Output of a DFT surrogate (not calculations):

Ga7InAs8 (F-43m), interstitial Ga
functional: ML-r²SCAN+rVV10 with HSE06 band edges
remark: further charges may be stable
E(1+/0) - E_VBM: 1.1 eV

hexagonal AgCs5P2 (P6_3/mmc, no. 194), Fe_{P} center
functional: ML-DFT-HSE06
remark: further charges may be stable
E(1+/0) - E_VBM: 0.4 eV

orthorhombic SiO4S (Pmc2_1, no. 26), S_{i} center
functional: ML-DFT-HSE06
remark: further charges may be stable
E(1+/0) - E_VBM: 2.5 eV

monoclinic C20H14OS (P2_1/m, no. 11), V_{S} center
functional: ML-r²SCAN with HSE06 band edges
remark: further charges may be stable
E(1+/0) - E_VBM: 0.2 eV

GaS (P-6m2), N on S's site
functional: ML-r²SCAN+rVV10 with HSE06 band edges
remark: further charges may be stable
E(1+/0) - E_VBM: 0.1 eV

rhombohedral GeC (R3m, no. 160), Si_{C} center
functional: ML-DFT-HSE06
remark: further charges may be stable
E(1+/0) - E_VBM: 0.1 eV

LiCuO (I4/mmm), Mg on Cu's site
functional: ML-DFT-HSE06
remark: further charges may be stable
E(1+/0) - E_VBM: 1.9 eV

Y2SO6 (P212121), O vacancy
functional: ML-r²SCAN with HSE06 band edges
remark: further charges may be stable
E(1+/0) - E_VBM: 2.7 eV